Estimated by a model fitted to DFT

The sulfur–magnesium complex (S_Si–Mg_Si) in 4H-SiC (P63mc) was studied in surrogate HSE06, where its binding energy (isolated defects minus complex) for Mg_Si⁻² + S_Si⁺² -> (Mg_Si–S_Si)⁰ equals 2.13 eV.
Within ML-predicted HSE06, B on Si's site next to Ru on Si's site in diamond cubic Si (Fd-3m) is found to have a binding energy (isolated defects minus complex) for B_Si⁻¹ + Ru_Si⁺² -> (B_Si–Ru_Si)⁺¹ of 0.8 eV.
Within ML-HSE06, the nitrogen–tin complex (N_i–Sn_In) in c-In2O3 is found to have a binding energy (isolated defects minus complex) for Sn_In⁺¹ + N_i⁺² -> (Sn_In–N_i)⁺³ of -0.73 eV.
The yttrium–nickel complex (Y_Hf–Ni_Hf) in monoclinic HfO2 was studied in surrogate HSE06, where its binding energy (isolated defects minus complex) for Ni_Hf⁻³ + Y_Hf⁻¹ -> (Ni_Hf–Y_Hf)⁻⁴ equals -0.45 eV.
Within surrogate HSE06, the niobium–lutetium complex (Nb_Al–Lu_Al) in sapphire (Al2O3) is found to have a binding energy (isolated defects minus complex) for Lu_Al⁰ + Nb_Al⁺¹ -> (Lu_Al–Nb_Al)⁺¹ of 0.19 eV.
F_i diffusion in cubic ZnS (F-43m) (zinc-blende, charge state +1) was studied in ML-predicted r2SCAN, where its migration barrier equals 1.24 eV.
Within estimated HSE06, the nitrogen–iron complex (N_i–Fe_Zr) in baddeleyite (ZrO2) (remark: shallow levels aren't counted) is found to have a (−2/−3) defect level above the top of the valence band of 3.63 eV.
The hydrogen–carbon complex (H_i–C_i) in diamond-cubic Ge was studied in ML-estimated HSE06 (remark: shallow levels aren't counted), where its (+1/0) defect level above the top of the valence band equals 0.27 eV.
The magnesium–lutetium complex (Mg_Si–Lu_Si) in tetragonal HfSiO4 (I41/amd) was studied in ML-predicted HSE06 (remark: shallow levels aren't counted), where its (0/−1) defect level above the top of the valence band equals 1.39 eV.
Within ML-predicted HSE06, the copper–aluminum complex (Cu_Y–Al_Y) in cubic Y2O3 is found to have a binding energy (isolated defects minus complex) for neutral defects of 0.94 eV.
Within ML-predicted HSE06, the oxygen–carbon complex (O_S–C_Mo) in molybdenite (MoS2) (P63/mmc) (remark: shallow levels aren't counted) is found to have a (0/−1) defect level above the top of the valence band of 0.46 eV.
Within surrogate HSE06, the sulfur–iodine complex (S_N–I_N) in c-BN is found to have a binding energy (isolated defects minus complex) for I_N⁰ + S_N⁺¹ + e⁻ -> (I_N–S_N)⁰ of 0.13 eV.
As migration by the interstitial mechanism in HfZrO4 (Pc) (ordered ferroelectric, charge +3) was studied in estimated HSE06, where its migration barrier equals 2.19 eV.
The niobium–fluorine complex (Nb_Be–F_O) in wurtzite BeO was studied in surrogate HSE06 (remark: shallow levels aren't counted), where its (0/−1) defect level above the top of the valence band equals 7.1 eV.
Within surrogate HSE06, the zinc–lanthanum complex (Zn_Mg–La_Mg) in rock-salt MgO (remark: shallow levels aren't counted) is found to have a (0/−1) defect level below the bottom of the conduction band of 0.04 eV.
Within ML-predicted HSE06, the nitrogen–cadmium complex (N_O–Cd_Sc) in cubic Sc2O3 is found to have a binding energy (isolated defects minus complex) for Cd_Sc⁻¹ + N_O⁺³ -> (Cd_Sc–N_O)⁺² of 1.79 eV.